Machine-learning estimates for real and hypothetical materials (not calculations).

* monolayer SnSe on Pt(100): ML-r²SCAN+rVV10 with HSE06 band edges (remark: this method failed a lab check) n-type Schottky barrier 0.67 eV
* BaS2 (C2/c), sulfur-site bromine (Br_{S}), in the growth environment that most promotes this defect: ML-r²SCAN+rVV10 with HSE06 band edges (remark: further charges may be stable) defect formation energy E^f for a mid-gap Fermi level 1.35 eV
* α-ZrS2O8: ML-r²SCAN+rVV10 electron band mass 1.77 m_e
* Ga3Sn3SbP2Pb6 (P2/m): ML-DFT-r2SCAN B_0 42.9 GPa
* Ir(001)/Hf-terminated SrHfO3(010): ML-r²SCAN+rVV10 (remark: this method failed a lab check) work of separation 1.87 J m⁻²
* MgYLuS4 (Imma): ML-DD-RSH-CAM with spin-orbit coupling predicted energy band gap 3.56 eV
* KAgTe2Mo2O12 (P-31c): ML-DFT-r2SCAN optical dielectric constant calculated with r2SCAN 4.42
* SrPd4Al8 (I4/mmm), (110) surface: ML-RPBE DFT (RPBE) adsorption energy for N* -0.74 eV
* Hf3Al4C6 (R-3m), (0001) surface: ML-RPBE DFT (RPBE) adsorption energy for O* 0.71 eV
* amorphous SiO2/HfO2 with an oxide layer of 75% Ti and 25% Nd: ML-DFT-r2SCAN (remark: a learned potential made the glass; this method failed a lab check; the HfO2 is largely crystalline) ΔV_T -0.186 V
* Co2SiSe (R32): ML-DFT-HSE06 formation energy from the elements -0.26 eV/atom
* CrV3O9 (C2/c): ML-DFT-HSE06 predicted energy band gap 3.13 eV
* Rb2NaCrCl6 (Fm-3m): ML-r²SCAN+U+rVV10 effective hole mass 2.77 m_e
* Al0.1875Ga0.8125As0.5625Sb0.4375/GaP heterostructure, pseudomorphic on GaAs(001): ML-HSE06 with spin–orbit coupling (remark: this method failed a lab check) barrier height for holes going from Al0.1875Ga0.8125As0.5625Sb0.4375 to GaP 0.80 eV
* Sc4La8Ca3S12 (Fmmm): ML-DFT-r2SCAN ħω_p 2.86 eV
* PaSrF6 (Fm-3m), fluorine-site oxygen (O_{F}), in the growth environment that most promotes this defect: ML-r²SCAN with HSE06 band edges (remark: further charges may be stable) defect formation energy E^f for a mid-gap Fermi level 0.94 eV
* amorphous SiO2/HfO2 with a dipole layer of Sm oxide: ML-DFT-r2SCAN (remark: a learned potential made the glass; this method failed a lab check; the HfO2 is largely crystalline) ΔV_T -0.492 V
* Al host with Mn solute at T = 800 K: ML-DFT-r2SCAN Gibbs free energy of grain boundary segregation -0.09 eV
* BiBrF2 (Cmcm): ML-r²SCAN+rVV10 B_0 50.5 GPa
* CuPdDy2 (Fm-3m), (111)-oriented surface: ML-DFT-r2SCAN work function 2.93 eV
* Ni2SrP3 (P2_1/c): ML-DFT-r2SCAN modulus of elasticity in shear 35.6 GPa
* Cr4NiMgS8 (F-43m): ML-DFT-HSE06 electronic dielectric constant 7.72
* Ca7Al4Si6 (Amm2): ML-DFT-r2SCAN B_0 55 GPa
* a-Hf21.8Al10.4Ta2.4O65.3: ML-DFT-r2SCAN (remark: a learned potential made the glass) total dielectric constant (electronic + ionic) 16.3